Learned estimates of DFT results for real and hypothetical materials:

crystal	space group	case	method	remark	result
rhombohedral HfZrAs₂ (21-31) surface	R-3m	-	an ML model of the study of adsorption in HSE06 (starting from r2SCAN's structures)	-	adsorption energy of H by HSE06 -0.6 eV
glassy tin-germanium-selenium (10 at.% Sn, 30 at.% Ge and 60 at.% Se)	-	-	ML-r2SCAN	a learned potential made the glass	static dielectric constant 16
VZn3	Pm-3m	(110) surface	ML-r2SCAN	-	work function 4.2 eV
Cd2V2O7	P-1	(100) surface	ML-r2SCAN+rVV10	-	surface energy 0.7 J/m²
cubic Ca₃In₂Si₃O₁₂	Ia-3d	Sn replacing In (SnIn), at the allowed chemical potentials that minimize its formation energy	ML-r2SCAN with HSE06 band edges	further charges may be stable	formation energy with Fermi level in mid gap -0.6 eV
amorphous Al49Zr41Co5Si5 oxide	-	-	ML-r2SCAN+rVV10	a learned potential made the glass	formation energy -3.4 eV/atom
cubic NbSb₃ (1 0 0) surface	Im-3	-	ML-r2SCAN	-	surface energy 0.7 J/m²
tetragonal Zn₃N₂	I4/mcm	-	ML-r2SCANh	-	electronic permittivity 7.2